{"formula": "Pt8Ru2Zn3V3", "sg": "Pm-3m, cubic", "xc": "ML-r²SCAN", "fraction of incident sunlight absorbed by an opaque specimen [%]": 34.1}
{"formula": "La3Zr8Te8Pd3", "sg": "C2/m, monoclinic", "xc": "ML-r2SCAN+rVV10", "fraction of incident sunlight absorbed by an opaque specimen [%]": 55.4}
{"formula": "Sr4FeV", "sg": "P6/mmm, hexagonal", "xc": "ML-r²SCAN", "fraction of incident sunlight absorbed by an opaque specimen [%]": 45.4}
{"formula": "Sn3Bi2Te3", "sg": "Pm-3m, cubic", "xc": "ML-r2SCAN+rVV10", "fraction of incident sunlight absorbed by an opaque specimen [%]": 22.0}